Predictions of a model fitted to DFT (not calculations):

ML-DFT-HSE06 run on Ba8Zr3Sb4O24 (Pm-3m) finished: estimated band gap = 4.94 eV
ML-DFT-HSE06 run on La2ZnTiH6 (R3, No. 146) finished: estimated band gap = 0.77 eV
ML-DFT-HSE06 run on mercuric molybdate (P-1, No. 2) finished: estimated band gap = 3.58 eV
ML-DFT-HSE06 run on calcium magnesium silicide (P-62m, No. 189) finished: estimated band gap = 0.07 eV
ML-DFT-HSE06 run on Tl16MnAl7SiB7O32 (P1, No. 1) finished: estimated band gap = 2.22 eV
ML-GW (G₀W₀@r²SCAN) run on Rb2HfTeP2O10 (P-1) finished: estimated band gap = 6.69 eV
ML-DFT-HSE06 run on CuGe7Al7TeAs16 (C2) finished: estimated band gap = 1.11 eV
ML-HSEsol run on Re2AuSb2Te (P21, No. 4) finished: estimated band gap = 0.36 eV